These calculated values have been blurred a little, so none is exact

Formula & Symmetry & System & Method & Result \\
\hline
InGaZnO4 & P2/m & vacancy on the O site beside Mg at a Zn site, an ordered alloy & approximate HSE06 & (+2/0) level measured from the valence band maximum 2.67 eV \\
2H-MoS2 & - & nearest-neighbor pair of tantalum in place of one molybdenum atom and phosphorus at a sulfur site & approximate HSE06 & equilibrium binding energy at the valence band's top 0.1 eV \\
zinc-blende GaAs & - & Cu on Ga's site next to In on Ga's site & approximate HSE06 & E(0/-1) − E_VBM 0.01 eV \\
α-GaN & - & first-neighbour pair formed by Mn substituting for Ga and Si on the Ga sublattice & approximate HSE06 & transition level above valence band (+1/0) 1.63 eV \\